Learned estimates of DFT results (not first-principles results)

| compound | symmetry | system | method | remark | result |
|---|---|---|---|---|---|
| Ba3Sb2P4 | P21/c | Pr on Ba's site | ML-DD-RSH-CAM | further charges may be stable; 4f levels left out | transition level below conduction band (+1/0) 0.02 eV |
| Ba4CaAlGaS8 | P-1 | - | ML-r2SCAN+rVV10 and r2SCAN | - | electron polaron mass 1.15 m_e |
| CaNiSnO<sub>6</sub> | No. 65 | - | ML-r2SCAN shifted to the HSE06 gap | - | direct absorption at 589 nm 0.8 per μm |
| CoP<sub>2</sub>S<sub>6</sub>(0 0 1) surface | No. 15 | from the bulk band edges | ML-r2SCAN+U | - | electron affinity 5.08 eV |
| BaNi2InGe | P1 | - | ML-r2SCAN | - | resistivity times mean free path 20.2 ×10⁻¹⁶ Ω m² |
| CaGa<sub>4</sub>SnPtRh<sub>4</sub> | No. 44 | - | ML-r2SCAN | - | reflectance (450 nm) 49.8 % |
| LiMnSb<sub>2</sub>Se<sub>3</sub> | No. 198 | - | ML-r2SCAN | - | highest longitudinal phonon frequency at gamma 309 cm-1 |
| CoSi<sub>3</sub>Hg<sub>3</sub>H<sub>12</sub>Ir | No. 6 | - | ML-r2SCAN shifted to the HSE06 gap + SOC | - | onset of direct absorption at 1 per μm 1.96 eV |
| NiIrPt2 | Cmmm | - | ML-r2SCAN | - | width of hyperbolic range 0.000 eV |
| SrAl<sub>4</sub>Te<sub>7</sub> | No. 9 | - | ML-r2SCAN+rVV10 | - | elastic constant (C66) 10.3 GPa |
| Zr<sub>3</sub>Se<sub>4</sub> | No. 12 | - | ML-r2SCAN | - | Debye temperature 303 K |
| Li<sub>2</sub>Ga<sub>2</sub>GeO<sub>6</sub> | No. 43 | - | ML-r2SCAN | - | hole density of states mass 7.4 m_e |